Surrogate-model predictions for possibly hypothetical materials (not calculations).

Q: What does ML-r2SCAN+U give for In3O7 [I4/mmm]?
A: The estimated band gap E$_{g}$ is 0.05 eV.

Task: estimate the ML-HSE result for Pr$_{Ba}$ in BaO$_{8}$P$_{2}$Zn$_{2}$ [P2$_{1}$/c, no. 14] (remark: further charges may be stable; 4f levels left out).
Answer: ε(0/-1) − E$_{v}$ 5.45 eV

Q: What does ML-r²SCAN give for ScSn$_{2}$Y$_{2}$ [P4/mbm, no. 127]?
A: The intraband plasma frequency is 2.23 eV.

Q: What does ML-r²SCAN give for BPt$_{15}$V$_{32}$ [Cm, no. 8]?
A: The shear modulus G is 108 GPa.